Q: What does ML-r2SCAN with HSE06's shift give for amorphous Ba-La-Al-O-N (cation ratio Ba:La:Al = 54:43:3, N/(N+O) = 0.16) (remark: a learned potential made the glass; this method failed a lab check)?
A: The real part of the refractive index at 633 nm is 2.135.

Q: What does ML-r2SCAN with HSE06's shift give for amorphous La49Si32Te19 oxide (remark: a learned potential made the glass; this method failed a lab check)?
A: The real part of the refractive index at 633 nm is 1.916.

Task: estimate the ML-r2SCAN with HSE06's shift result for amorphous Si-Ba-Mg-O-N (cation ratio Si:Ba:Mg = 40:38:22, N/(N+O) = 0.56) (remark: a learned potential made the glass; this method failed a lab check).
Answer: real part of the refractive index at 633 nm 1.988

Task: estimate the ML-r2SCAN with HSE06's shift result for amorphous Al-Si-W-O-N (cation ratio Al:Si:W = 62:20:18, N/(N+O) = 0.5) (remark: a learned potential made the glass; this method failed a lab check).
Answer: real part of the refractive index at 633 nm 2.028

Task: estimate the ML-r2SCAN with HSE06's shift result for amorphous WGeSiO$_x$ (W:Ge:Si = 56:25:19) (remark: a learned potential made the glass; this method failed a lab check).
Answer: real part of the refractive index at 633 nm 1.759

Q: What does ML-r2SCAN with HSE06's shift give for amorphous zirconium strontium oxide (Sr/(Zr+Sr) = 0.08) (remark: a learned potential made the glass; this method failed a lab check)?
A: The real part of the refractive index at 633 nm is 2.158.

Q: What does ML-r2SCAN with HSE06's shift give for amorphous Si-B-O-N (cation ratio Si:B = 87:13, N/(N+O) = 0.77) (remark: a learned potential made the glass; this method failed a lab check)?
A: The real part of the refractive index at 633 nm is 1.915.

Task: estimate the ML-r2SCAN with HSE06's shift result for amorphous GeMgO$_x$ (Ge:Mg = 56:44) (remark: a learned potential made the glass; this method failed a lab check).
Answer: real part of the refractive index at 633 nm 1.741

Q: What does ML-r2SCAN with HSE06's shift give for amorphous SiAlYO$_x$ (Si:Al:Y = 61:29:10) (remark: a learned potential made the glass; this method failed a lab check)?
A: The real part of the refractive index at 633 nm is 1.565.

Task: estimate the ML-r2SCAN with HSE06's shift result for amorphous silicon aluminum boron oxide (Al/(Si+Al+B) = 0.14, B/(Si+Al+B) = 0.1) (remark: a learned potential made the glass; this method failed a lab check).
Answer: real part of the refractive index at 633 nm 1.474

Q: What does ML-r2SCAN with HSE06's shift give for amorphous TiZrTaO$_x$ (Ti:Zr:Ta = 39:39:22) (remark: a learned potential made the glass; this method failed a lab check)?
A: The real part of the refractive index at 633 nm is 2.258.

Q: What does ML-r2SCAN with HSE06's shift give for amorphous Sn69W17In14 oxide (remark: a learned potential made the glass; this method failed a lab check)?
A: The real part of the refractive index at 633 nm is 2.064.

Q: What does ML-r2SCAN with HSE06's shift give for amorphous La-Si-O-N (cation ratio La:Si = 92:8, N/(N+O) = 0.42) (remark: a learned potential made the glass; this method failed a lab check)?
A: The real part of the refractive index at 633 nm is 2.381.

Task: estimate the ML-r2SCAN with HSE06's shift result for amorphous Ta75Cu25 oxide (remark: a learned potential made the glass; this method failed a lab check).
Answer: real part of the refractive index at 633 nm 2.114

Task: estimate the ML-r2SCAN with HSE06's shift result for amorphous Ti59Ni21Bi20 oxide (remark: a learned potential made the glass; this method failed a lab check).
Answer: real part of the refractive index at 633 nm 2.362

Task: estimate the ML-r2SCAN with HSE06's shift result for amorphous Zn60In27Ag13 oxide (remark: a learned potential made the glass; this method failed a lab check).
Answer: real part of the refractive index at 633 nm 2.217

Q: What does ML-r2SCAN with HSE06's shift give for amorphous SiMgPO$_x$ (Si:Mg:P = 60:21:19) (remark: a learned potential made the glass; this method failed a lab check)?
A: The real part of the refractive index at 633 nm is 1.504.

Task: estimate the ML-r2SCAN with HSE06's shift result for amorphous AlSrO$_x$ (Al:Sr = 65:35) (remark: a learned potential made the glass; this method failed a lab check).
Answer: real part of the refractive index at 633 nm 1.681

Q: What does ML-r2SCAN with HSE06's shift give for amorphous Si:H (5 at.% H, density 2.167 g/cm³) (remark: a learned potential made the glass; this method failed a lab check)?
A: The real part of the refractive index at 633 nm is 4.03.

Task: estimate the ML-r2SCAN with HSE06's shift result for amorphous La-Hf-Al-Si-O-N (cation ratio La:Hf:Al:Si = 64:18:12:6, N/(N+O) = 0.11) (remark: a learned potential made the glass; this method failed a lab check).
Answer: real part of the refractive index at 633 nm 2.076

Q: What does ML-r2SCAN with HSE06's shift give for amorphous Si89Y7Ba4 oxide (remark: a learned potential made the glass; this method failed a lab check)?
A: The real part of the refractive index at 633 nm is 1.515.

Task: estimate the ML-r2SCAN with HSE06's shift result for amorphous silicon tantalum strontium oxide (Ta/(Si+Ta+Sr) = 0.1, Sr/(Si+Ta+Sr) = 0.07) (remark: a learned potential made the glass; this method failed a lab check).
Answer: real part of the refractive index at 633 nm 1.546

Q: What does ML-r2SCAN with HSE06's shift give for amorphous Al65La24Si11 oxide (remark: a learned potential made the glass; this method failed a lab check)?
A: The real part of the refractive index at 633 nm is 1.755.

Q: What does ML-r2SCAN with HSE06's shift give for amorphous SiNaZrTaO$_x$ (Si:Na:Zr:Ta = 55:18:17:10) (remark: a learned potential made the glass; this method failed a lab check)?
A: The real part of the refractive index at 633 nm is 1.652.

Task: estimate the ML-r2SCAN with HSE06's shift result for amorphous HfCaYTiO$_x$ (Hf:Ca:Y:Ti = 66:21:9:4) (remark: a learned potential made the glass; this method failed a lab check).
Answer: real part of the refractive index at 633 nm 2.014

Q: What does ML-r2SCAN with HSE06's shift give for amorphous SiTiInO$_x$ (Si:Ti:In = 68:18:14) (remark: a learned potential made the glass; this method failed a lab check)?
A: The real part of the refractive index at 633 nm is 1.655.

Task: estimate the ML-r2SCAN with HSE06's shift result for amorphous TiSrTaO$_x$ (Ti:Sr:Ta = 72:16:12) (remark: a learned potential made the glass; this method failed a lab check).
Answer: real part of the refractive index at 633 nm 2.245

Task: estimate the ML-r2SCAN with HSE06's shift result for amorphous ZnGaInSnO$_x$ (Zn:Ga:In:Sn = 66:14:14:6) (remark: a learned potential made the glass; this method failed a lab check).
Answer: real part of the refractive index at 633 nm 2.062

Task: estimate the ML-r2SCAN with HSE06's shift result for amorphous lanthanum magnesium oxide (Mg/(La+Mg) = 0.08) (remark: a learned potential made the glass; this method failed a lab check).
Answer: real part of the refractive index at 633 nm 2.074

Task: estimate the ML-r2SCAN with HSE06's shift result for amorphous B43Al35As22 oxide (remark: a learned potential made the glass; this method failed a lab check).
Answer: real part of the refractive index at 633 nm 1.591

Q: What does ML-r2SCAN with HSE06's shift give for amorphous Si70Mg24B6 oxynitride with 26% N (remark: a learned potential made the glass; this method failed a lab check)?
A: The real part of the refractive index at 633 nm is 1.659.

Task: estimate the ML-r2SCAN with HSE06's shift result for amorphous aluminum hafnium yttrium oxide (Hf/(Al+Hf+Y) = 0.06, Y/(Al+Hf+Y) = 0.06) (remark: a learned potential made the glass; this method failed a lab check).
Answer: real part of the refractive index at 633 nm 1.726